Crystal, Symmetry, System, Method, Remark, Result
amorphous Fe49Co31Zr13Mg7, -, -, ML-r2SCAN meta-GGA, a learned potential made the glass, formation energy 0.04 eV/atom
CaLaPd6, Fm-3m, (100) surface, ML-GGA-PBEsol, -, surface energy 1.44 J/m²
cubic GaAs(110) covered by tetragonal Sr4As2O(101), -, -, ML-r²SCAN+rVV10 with HSE06 band edges, -, valence offset (film less substrate) 0.10 eV
F3OSb, Fdd2, V_F defect, ML-r²SCAN+rVV10 with HSE06 band edges, further charges may be stable, transition level above valence band (+1/0) 3.52 eV